Properties predicted by machine learning for materials that may not exist (not first-principles results).

Crystal & Space group & Case & Functional & Work function φ [eV] \\
\hline
cubic Sn$_{7}$Bi$_{16}$BSe$_{32}$ & P$\bar{4}$3m, no. 215 & (110) slab & ML-r2SCAN & 4.55 \\